ML-DFT-r2SCAN gives ScHf3Al8 [R3m] a plasma frequency of 2.52 eV. ML-r2SCAN+rVV10 predicts that monoclinic La$_{6}$Ge$_{2}$AsS$_{3}$ [#12] has a plasma frequency of 2.69 eV. ML-DFT-r2SCAN gives triclinic Ti$_{5}$Ta$_{2}$Nb$_{2}$ [#2] a plasma frequency of 2.98 eV. ML-DFT-r2SCAN predicts that cubic Sc$_{2}$RuNi [#225] has a plasma frequency of 3.90 eV. ML-DFT-r2SCAN gives hexagonal Sn$_{4}$Sb [#187] a plasma frequency of 7.39 eV. ML-DFT-r2SCAN gives Sc4Bi2O [I4/mmm] a plasma frequency of 2.42 eV. ML-DFT-r2SCAN gives rhombohedral Ca$_{2}$Mg$_{2}$AlAg$_{3}$ [#148] a plasma frequency of 4.25 eV. ML-DFT-r2SCAN gives ZnCr4Co20Pt7 [I4/mmm] a plasma frequency of 3.65 eV. ML-DFT-r2SCAN gives rhombohedral Hf$_{6}$Cu$_{9}$Te$_{24}$Pd$_{11}$S$_{12}$ [#166] a plasma frequency of 1.61 eV. ML-DFT-r2SCAN predicts that rhombohedral Hf$_{3}$MnNi$_{5}$AgSn$_{3}$ [#146] has a plasma frequency of 2.25 eV. ML-DFT-r2SCAN gives rhombohedral Zr$_{2}$TiNb$_{2}$Ag [#166] a plasma frequency of 3.36 eV. ML-r2SCAN+rVV10 predicts that rhombohedral La$_{4}$S$_{3}$Zr [#166] has a plasma frequency of 2.72 eV. ML-DFT-r2SCAN gives monoclinic Ga$_{5}$Mg$_{3}$ [#12] a plasma frequency of 7.48 eV. ML-DFT-r2SCAN predicts that tetragonal La$_{9}$Ga$_{36}$Cu$_{4}$Ir$_{2}$Au$_{3}$ [#139] has a plasma frequency of 3.01 eV. ML-DFT-r2SCAN gives Ir4CuAl5 [P4/mmm] a plasma frequency of 3.98 eV. ML-DFT-r2SCAN gives Sr3Mg9Ag2 [Immm] a plasma frequency of 4.10 eV.